According to ML-HSE06, ordered BaTi₂Si₀.₅Sn₁.₅TeO₆ (P1̄) has a predicted bandgap of 1.36 eV.
At the ML-G0W0 with spin-orbit coupling level, ordered GeTe₀.₁₂₅Se₀.₈₁₂₅S₀.₀₆₂₅ (P1) shows a predicted bandgap of 1.19 eV.
At the ML-HSE06 level, Mn₄O₃(AsO₄)₂ (P1̄) shows a predicted bandgap of 2.16 eV.
At the ML-HSE06 level, In₆AsP₅ (P3m1) shows a predicted bandgap of 1.26 eV.